Learned estimates of DFT results for known or invented materials (not simulated directly).

ML-r2SCAN+U and HSE06 gives As4Mo2O13 (space group P1) a square of the largest thickness-shear coupling factor k of 4 %.
ML-r2SCAN+rVV10 and r2SCAN gives Sn3Cu6Cd13Te14Se8 (space group No. 28) a square of the largest thickness-shear coupling factor k of 0 %.
ML-r2SCAN+rVV10 and r2SCAN gives CdGaAlSe4 (space group I-4) a square of the largest thickness-shear coupling factor k of 1 %.
ML-r2SCAN+U and HSE06 gives F8CoO6 (space group No. 185) a square of the largest thickness-shear coupling factor k of 0 %.
ML-r2SCAN+U and HSE06 predicts that CrAl3O6 (space group No. 7) has a square of the largest thickness-shear coupling factor k of 1 %.
ML-r2SCAN+rVV10 and r2SCAN gives Mg4HgTe5 (space group P3m1) a square of the largest thickness-shear coupling factor k of 3 %.
ML-DFT-r2SCAN predicts that MoLi3O3N (space group No. 31) has a square of the largest thickness-shear coupling factor k of 16 %.
ML-r2SCAN+rVV10 and r2SCAN gives Ba2Ca2PSbSe (space group I4mm) a square of the largest thickness-shear coupling factor k of 0 %.
ML-DFT-r2SCAN predicts that Li4CaN6H12 (space group No. 20) has a square of the largest thickness-shear coupling factor k of 0 %.
ML-r2SCAN+U+rVV10 and HSE06 predicts that W2TaO9 (space group No. 36) has a square of the largest thickness-shear coupling factor k of 3 %.
ML-r2SCAN+rVV10 and r2SCAN predicts that In2SbP (space group R3m) has a square of the largest thickness-shear coupling factor k of 0 %.
ML-DFT-r2SCAN predicts that Cr2GdLiO8 (space group No. 119) has a square of the largest thickness-shear coupling factor k of 1 %.
ML-DFT-r2SCAN gives SnHf3O8 (space group No. 215) a square of the largest thickness-shear coupling factor k of 30 %.
ML-DFT-r2SCAN predicts that Sn2Ga3BaF15 (space group No. 4) has a square of the largest thickness-shear coupling factor k of 5 %.
ML-r2SCAN+U+rVV10 and HSE06 gives CrS2H (space group No. 160) a square of the largest thickness-shear coupling factor k of 4 %.
ML-DFT-r2SCAN gives IrMgKH6 (space group No. 149) a square of the largest thickness-shear coupling factor k of 1 %.
ML-r2SCAN+U and HSE06 gives SeP2O7 (space group No. 4) a square of the largest thickness-shear coupling factor k of 8 %.
ML-r2SCAN+rVV10 and r2SCAN predicts that Zn2Cd3OSe4 (space group No. 44) has a square of the largest thickness-shear coupling factor k of 4 %.
ML-r2SCAN+U and HSE06 predicts that Nb4NiCuO12 (space group No. 5) has a square of the largest thickness-shear coupling factor k of 3 %.
ML-DFT-r2SCAN predicts that CdSiHgP4Pb (space group No. 1) has a square of the largest thickness-shear coupling factor k of 2 %.
ML-DFT-r2SCAN predicts that Al4CdAs4S (space group No. 160) has a square of the largest thickness-shear coupling factor k of 0 %.
ML-r2SCAN and HSE06 predicts that TlBi4In7S18 (space group Pm) has a square of the largest thickness-shear coupling factor k of 4 %.
ML-r2SCAN+rVV10 and r2SCAN predicts that Zn8SiGe7Se8 (space group No. 156) has a square of the largest thickness-shear coupling factor k of 0 %.
ML-r2SCAN+U and HSE06 predicts that CoLiC4O4 (space group No. 215) has a square of the largest thickness-shear coupling factor k of 5 %.